non-crystalline In0.6Nb0.21La0.19O1.71 by ML-r²SCAN+rVV10 (remark: a learned potential made the glass) => energy of formation from the elements -2.47 eV per atom
non-crystalline Si0.35K0.31P0.29Li0.05O1.605 by ML-r²SCAN+rVV10 (remark: a learned potential made the glass) => energy of formation from the elements -2.64 eV per atom
amorphous Si56C29N15 at 2.736 g/cm³ by ML-r²SCAN+rVV10 (remark: a learned potential made the glass) => energy of formation from the elements -0.10 eV per atom
amorphous Ge6Se84Te10 by ML-r²SCAN+rVV10 (remark: a learned potential made the glass) => energy of formation from the elements 0.05 eV per atom
amorphous Te32In17S51 by ML-r²SCAN+rVV10 (remark: a learned potential made the glass) => energy of formation from the elements -0.23 eV per atom
non-crystalline As22Ge10Ni7Te61 by ML-r²SCAN+rVV10 (remark: a learned potential made the glass) => energy of formation from the elements 0.05 eV per atom
amorphous C78H11Zr6Si5 at 2.751 g/cm³ by ML-r²SCAN+rVV10 (remark: a learned potential made the glass) => energy of formation from the elements 0.43 eV per atom
non-crystalline Al0.45Si0.35Hf0.2O1.775 by ML-r²SCAN+rVV10 (remark: a learned potential made the glass) => energy of formation from the elements -3.21 eV per atom
a-Cr11Fe54Nb28Sc7 by ML-DFT (r2SCAN) (remark: a learned potential made the glass) => energy of formation from the elements 0.21 eV per atom
a-Fe3Ni81Ta16 by ML-DFT (r2SCAN) (remark: a learned potential made the glass) => energy of formation from the elements -0.06 eV per atom
non-crystalline Al9As33Se31Te27 by ML-r²SCAN+rVV10 (remark: a learned potential made the glass) => energy of formation from the elements -0.11 eV per atom
amorphous Sn67In20Pd13 oxide by ML-r²SCAN+rVV10 (remark: a learned potential made the glass) => energy of formation from the elements -1.72 eV per atom
non-crystalline Sn0.52In0.32Ga0.16O1.76 by ML-r²SCAN+rVV10 (remark: a learned potential made the glass) => energy of formation from the elements -1.79 eV per atom
non-crystalline SiAlBOxNy (Si:Al:B = 53:37:10, O:N = 41:59) by ML-r²SCAN+rVV10 (remark: a learned potential made the glass) => energy of formation from the elements -1.84 eV per atom
a-Al19Ni74W7 by ML-DFT (r2SCAN) (remark: a learned potential made the glass) => energy of formation from the elements -0.15 eV per atom
amorphous As17Sb5S78 by ML-r²SCAN+rVV10 (remark: a learned potential made the glass) => energy of formation from the elements 0.01 eV per atom
non-crystalline Nb0.78Zr0.22O2.39 by ML-r²SCAN+rVV10 (remark: a learned potential made the glass) => energy of formation from the elements -3.00 eV per atom
non-crystalline Zr0.43Bi0.24Ti0.19B0.14O1.81 by ML-r²SCAN+rVV10 (remark: a learned potential made the glass) => energy of formation from the elements -2.94 eV per atom
non-crystalline Hf0.61Lu0.39O1.805 by ML-r²SCAN+rVV10 (remark: a learned potential made the glass) => energy of formation from the elements -3.76 eV per atom
non-crystalline Hf0.78Y0.16La0.06O1.89 by ML-r²SCAN+rVV10 (remark: a learned potential made the glass) => energy of formation from the elements -3.77 eV per atom
Bi24.7Ta6.9Hf4.7O63.7 glass by ML-r²SCAN+rVV10 (remark: a learned potential made the glass) => energy of formation from the elements -2.08 eV per atom
amorphous Mo49Hf31La20 oxide by ML-r²SCAN+rVV10 (remark: a learned potential made the glass) => energy of formation from the elements -3.00 eV per atom
amorphous B58Si22Y20 oxide by ML-r²SCAN+rVV10 (remark: a learned potential made the glass) => energy of formation from the elements -2.92 eV per atom
a-B18Co3Fe79 by ML-DFT (r2SCAN) (remark: a learned potential made the glass) => energy of formation from the elements 0.04 eV per atom
amorphous Co69Zr23Hf8 oxide by ML-r²SCAN+rVV10 (remark: a learned potential made the glass) => energy of formation from the elements -2.46 eV per atom
non-crystalline Si–C–H (81 at.% Si, 17 at.% C and 2 at.% H, 2.381 g/cm3) by ML-r²SCAN+rVV10 (remark: a learned potential made the glass) => energy of formation from the elements 0.27 eV per atom
a-Mo41Ta59 (2.268 g/cm3) by ML-r²SCAN+rVV10 (remark: a learned potential made the glass) => energy of formation from the elements 0.27 eV per atom
amorphous Si46Te43In11 by ML-r²SCAN+rVV10 (remark: a learned potential made the glass) => energy of formation from the elements 0.02 eV per atom
non-crystalline La0.57Si0.33Zn0.1O1.615 by ML-r²SCAN+rVV10 (remark: a learned potential made the glass) => energy of formation from the elements -3.39 eV per atom
amorphous Sb20Si28Ta11Se41 by ML-r²SCAN+rVV10 (remark: a learned potential made the glass) => energy of formation from the elements -0.26 eV per atom
non-crystalline Ta0.72Te0.14Zr0.14O2.36 by ML-r²SCAN+rVV10 (remark: a learned potential made the glass) => energy of formation from the elements -2.86 eV per atom
amorphous Ta60Bi35Mo5 oxide by ML-r²SCAN+rVV10 (remark: a learned potential made the glass) => energy of formation from the elements -2.55 eV per atom